Output of a DFT surrogate for possibly hypothetical materials (not calculations):

- trigonal CsNbV<sub>2</sub>O<sub>8</sub> (P-3m1): ML-r2SCAN shifted to the HSE06 gap n<sub>⊥c</sub> (λ = 589 nm) 2.01
- Cu(111) on a Pt<sub>2</sub>Si(101) (ThH2 type) substrate: ML-r2SCAN+rVV10 metal–substrate distance 2.06 Å
- tetragonal copper tungsten sulfide Cu<sub>2</sub>WS<sub>4</sub> (I-42m), bromine incorporated on the sulfur sublattice: ML-hybrid DFT (HSE06) (remark: further charges may be stable) transition level ε(+1/0) measured down from the CBM 1.04 eV
- trigonal potassium silver osmium chloride KAgOsCl<sub>6</sub> (P312): ML-r2SCAN+rVV10 m* of holes parallel to the (001) plane 6.1 m_e
- tetragonal intermetallic LaTi<sub>4</sub>Zn<sub>6</sub> (I-42m): ML-DFT (r2SCAN) interband ε<sub>2</sub> at 5 eV 7.28
- (110) orthorhombic Cd<sub>3</sub>Be<sub>2</sub>Mg<sub>2</sub>GeS<sub>8</sub> surface (Pmn2<sub>1</sub>): ML-DFT (r2SCAN) predicted surface band gap 2.16 eV
- rhombohedral intermetallic Pu<sub>3</sub>Pd<sub>4</sub> (R-3): ML-DFT (r2SCAN) reflectivity at 450 nm 46.5 %
- orthorhombic lanthanum tin silicide La<sub>2</sub>SnSi<sub>2</sub> (Cmmm): ML-DFT (r2SCAN) elastic constant C<sub>44</sub> 38.8 GPa
- RbLi(NO3)2 (P21/c): ML-DFT (r2SCAN) speed of longitudinal sound waves 3.41 km/s
- orthorhombic intermetallic CaPd<sub>2</sub>Ga<sub>6</sub> (Pmm2): ML-DFT (r2SCAN) (remark: probably metallic, and in good metals electrons carry most of the heat) glass limit of κ<sub>lat</sub> 0.711 W/m-K
- Na3OF (Pm-3m): ML-DFT (r2SCAN) lattice contribution to the static dielectric constant 8.0
- Sr10Ca2CdBr26 (P-1): ML-r2SCAN+rVV10 elastic constant C<sub>13</sub> 19 GPa
- monoclinic zirconium zinc arsenide ZrZn<sub>11</sub>As (C2/m): ML-DFT (r2SCAN) reflectivity at 550 nm 63.1 %
- monoclinic TlHfCsSiPoSe<sub>7</sub> (C2/m): ML-r2SCAN+rVV10 shifted to the HSE06 gap energy at which direct absorption first reaches 10 per micrometre 2.65 eV
- cubic barium protactinium oxide Ba<sub>2</sub>Pa<sub>2</sub>O<sub>7</sub> (Fd-3m): ML-DFT (r2SCAN) highest LO frequency of the IR-active modes 655 cm^-1
- hexagonal intermetallic SrCaSn<sub>3</sub>Pd (P6/mmm): ML-DFT (r2SCAN) reflectivity at 650 nm 52.1 %
- MgSn2 (I4/mmm): ML-r2SCAN+rVV10 Drude plasma energy (maximum over directions) 8.97 eV
- monoclinic indium vanadium molybdenum oxide In<sub>7</sub>V<sub>8</sub>MoO<sub>28</sub> (C2): ML-DFT (r2SCAN) magnetization 0.126 T
- tetragonal intermetallic Bi<sub>2</sub>Pt<sub>3</sub>AgZn<sub>4</sub> (P-4m2): ML-DFT (r2SCAN) interband ε<sub>2</sub> at 1.5 eV 27.6
- YNiIO6 (P312): ML-r2SCAN shifted to the HSE06 gap direct optical absorption coefficient α at λ = 589 nm 0.0 per μm
- MgZn4Se5 (I-4), at 300 K: ML-r2SCAN+rVV10 4ph percentage of the scattering rate of heat-carrying modes 13.6
- tetragonal MnKPSe<sub>4</sub> (P4<sub>1</sub>): ML-r2SCAN and r2SCAN+rVV10 optical polarizability 27.8 Å³ per formula unit
- Ca3AlSn3Bi2 (I4/mmm): ML-r2SCAN+rVV10 total DOS at the Fermi energy calculated with SOC 0.416 per eV per atom
- Ba2Fe2Pd (R-3m): ML-r2SCAN+rVV10 average sound speed v<sub>avg</sub> 1.41 km/s